Machine-learning estimates, not calculations

ZrIr3(100) deposited on Cu3Au(100) by ML-predicted r²SCAN+rVV10 → work of separation 4.14 J m-2
Pd(100) deposited on V3Si(111) by ML-predicted r²SCAN+rVV10 → work of separation 4.72 J m-2
Fm-3m Ir(100) on I41/amd NbBO4(110) by ML-predicted r²SCAN+rVV10 (remark: this method failed a lab check: work of separation) → work of separation 1.61 J m-2
bcc W(111) deposited on Ti2AlN(0001) by ML-predicted r²SCAN+rVV10 → work of separation 4.61 J m-2
CoB(210) deposited on Bi2GeO5(100) by ML-predicted r²SCAN+rVV10 (remark: this method failed a lab check: work of separation) → work of separation 1.57 J m-2
Ni3S2(10-11) deposited on LaPt2(110) by ML-predicted r²SCAN+rVV10 → work of separation 2.06 J m-2
Zr(10-11) deposited on Mg(10-10) by ML-predicted r²SCAN+rVV10 → work of separation 2.23 J m-2
TiSe(10-10) deposited on Mo5Ge3(110) by ML-predicted r²SCAN+rVV10 → work of separation 2.32 J m-2
I41md TaAs(001) on P4/nmm TaMoN(001) by ML-predicted r²SCAN+rVV10 → work of separation 3.01 J m-2
ThNi2(10-10) deposited on ZrTe3(10-1) by ML-predicted r²SCAN+rVV10 → work of separation 2.89 J m-2
Sr2Sn(001) deposited on BeO(10-10) by ML-predicted r²SCAN+rVV10 → work of separation 0.87 J m-2
CoSn2(101) deposited on NiB(111) by ML-predicted r²SCAN+rVV10 → work of separation 1.92 J m-2
TiIr3(100) deposited on ErMg(100) by ML-predicted r²SCAN+rVV10 → work of separation 4.7 J m-2
monoclinic MoO2(010) deposited on ErAs(100) by ML-predicted r²SCAN+rVV10 → work of separation 1.3 J m-2
MgGeAs2(100) deposited on Mg2SiO4(101) by ML-predicted r²SCAN+rVV10 → work of separation 1.59 J m-2
Ti(0001) deposited on InAs(100) by ML-predicted r²SCAN+rVV10 (remark: this method failed a lab check: work of separation) → work of separation 2.87 J m-2
MgCu2(100) deposited on monoclinic HfZrO4(001) [ferroelectric hafnia (100)] by ML-predicted r²SCAN+rVV10 (remark: this method failed a lab check: work of separation) → work of separation 1.64 J m-2
La(111) deposited on Ta-terminated aluminium diboride-type TaB2(0001) by ML-predicted r²SCAN+rVV10 (remark: this method has passed no lab check, and failed one on pairs that react) → work of separation 3.13 J m-2
C2/c LiTa3O8(110) on P4/nmm SnO(001) by ML-predicted r²SCAN+rVV10 → work of separation 0.28 J m-2
WC(10-11) deposited on Rh(111) by ML-predicted r²SCAN+rVV10 → work of separation 5.01 J m-2
P-3m1 ZrS2(0001) on R-3m GaGeTe(0001) by ML-predicted r²SCAN+rVV10 → work of separation 0.26 J m-2
Ni(001) deposited on ZrO2(111) (baddeleyite type) by ML-predicted r²SCAN+rVV10 (remark: this method failed a lab check: a work of adhesion's change between two substrates) → work of separation 1.57 J m-2
V3B2(201) deposited on YPt3(110) by ML-predicted r²SCAN+rVV10 → work of separation 5.01 J m-2
Mo(110) deposited on Ag2SiS3(10-1) by ML-predicted r²SCAN+rVV10 (remark: this method failed a lab check: work of separation) → work of separation 2.76 J m-2